Machine-learning estimates, not calculations

hexagonal La2O3 (space group P-3m1), P on La's site next to a vacancy of La by estimated HSE06 => binding energy (positive if they attract) (P_La(+2) + v_La(-1) → P_La–v_La(+1)) 0.74 eV
wurtzite ZnO (space group P63mc), Sn on Zn's site next to interstitial Co by ML-estimated HSE06 => binding energy (positive if they attract) (between neutral defects) 0.14 eV